lanthanum radium titanium oxide La2RaTiO6 in P2_1/c, monoclinic, (1 1 -2) surface plane, from the bulk band edges | ML-HSE06 | VBM depth below vacuum: 5.89 eV
Au2GeHgS6Sn in C2/m, monoclinic, (3 1 0) surface plane, from the bulk band edges | ML-r2SCAN | VBM depth below vacuum: 5.96 eV
calcium molybdenum oxide CaMo2O4 in Cm, monoclinic, (3 1 0) surface plane, from the bulk band edges | ML-r2SCAN+U | VBM depth below vacuum: 4.17 eV
C16H10F2O3 in P-1, (001) surface, from the bulk band edges | ML-HSE06 | VBM depth below vacuum: 6.10 eV
Ni2FeOsO6 in R3, (0001) surface, from the bulk band edges | ML-r2SCAN+U | VBM depth below vacuum: 4.96 eV
barium praseodymium cadmium oxide BaPr2CdO5 in I4/mcm, tetragonal, (1 0 2) surface plane, from the bulk band edges | ML-r2SCAN (remark: 4f levels left out) | VBM depth below vacuum: 4.40 eV
Ag3AsCa2O6 in C2/m, monoclinic, (5 1 0) surface plane, from the bulk band edges | ML-r2SCAN | VBM depth below vacuum: 4.85 eV
KSr2AcS4 in P2/m, (100) surface, from the bulk band edges | ML-r2SCAN+rVV10 | VBM depth below vacuum: 4.89 eV